* ZrC(100)/Zn2SnO4(010) [spinel (110)] interface: ML-r²SCAN+rVV10 with HSE06 band edges (remark: this method failed a lab check) electron injection barrier 0.38 eV
* monoclinic Ba2PrSbO6 (C2/m): ML-r2SCAN m_h 3.01 mₑ
* (101)-oriented orthorhombic LiGeNbO5 surface (Pnma), from the bulk band edges: ML-r2SCAN ionization potential (IP) 7.64 eV
* MgSc7K8Te16 (C2/m): ML-r²SCAN+rVV10 heat of formation -1.41 eV/atom